crystal	symmetry	method	electronic permittivity
SrCrInO4	Pmmn	ML-r2SCAN+U and HSE06	3.96